Note: every value here is a machine-learned estimate of the named method's result; none was calculated or measured. Some random noise has been added.

Estimated relaxed separation energy per unit area for Co2Si-type Ni₂Si(210) covered first with 2.4 atoms/nm² of B and then with In(101) (remark: this method has passed no lab check, and failed one on pairs that react) (ML-predicted r2SCAN+rVV10): 1.94 J m⁻².
ML-predicted HSE06 hybrid DFT binding energy (positive if they attract) (between neutral defects) for the (H_Si + Te_Si) complex in diamond cubic Si (Fd-3m, no. 227): 2.8 eV.
[ML-predicted r2SCAN meta-GGA] The dopant segregation energy for Pd at an interstitial site at the interface of Ge(110) with an overlayer of Mo₃Ge (remark: an idealized interface) is -1.4 eV.
Our ML-predicted r2SCAN meta-GGA estimate of the best-site segregation energy (interface minus semiconductor interior) for the MoSi₂/Ge(110) heterointerface hosting interstitial Ag (remark: an idealized interface) is about -1.8 eV.
As for the complex formed when Ni at an interstitial site joins a vacancy decorated with four Se on adjacent substitutional sites in elemental silicon-I (remark: all defects neutral), the interstitial-to-cluster binding energy with ML-predicted HSE06 hybrid DFT comes out at 0.8 eV.
Entry for the Ti_i defect at the Ni₃Ge/Si(001) interface (remark: an idealized interface): ML-predicted r2SCAN meta-GGA segregation energy (negative when the best interface site is more stable than a site inside the semiconductor) = -1.66 eV.
Modelling vanadium at an interstitial site held at a vacancy decorated with one Bi on adjacent substitutional sites in Si with ML-predicted HSE06 hybrid DFT, one finds that the sequential binding energy (energy with which the preformed neutral cluster holds one further neutral interstitial) is about 2.3 eV.
